Surrogate-model predictions

formula, symmetry, case, method, neutral complex dissociation energy [eV]
InGaZnO4, P2/m, "F at an interstitial site as a nearest neighbour of Sb occupying one Zn site, an ordered alloy", surrogate HSE06, 2.88